ML-r²SCAN+rVV10 gives Bi2TeO6 (110) on YSi (010) a shortest distance across the interface of 2.02 Å.